Ca6N3HI2 (space group P-3m1), V_N^{0}, at the N-rich extreme / ML-r2SCAN / ΔEf: 3.49 eV